Estimates, from a fitted model

Columns: ML-estimated Knoop hardness [GPa]; ML-estimated mean atomic volume [Å³]
hafnium tantalum lead oxide Hf2Ta2Pb4O13: 5.6 14.04
PrTlAu: 2.54 24.5
Cu1.1Bi0.97Pd0.14Pt0.83Se0.02S2.94: 1.50 20.3
hafnium vanadium carbide Hf0.9V0.1C: 30.2 12.41
Si2Sb7: 2.36 28.0
potassium iron fluoride K5Fe3F14: 1.54 14.54
Ni-Mn compound Ni0.9Mn0.1: 1.86 11.18
gold phosphide Au2P11 (Pm-3): 5.1 19.35